ML estimates

Calculations on Eu1 Nb1 O6 Ra2 in P1̄ with ML-r2SCAN meta-GGA yield an effective mass of electrons of 6.0 m_0.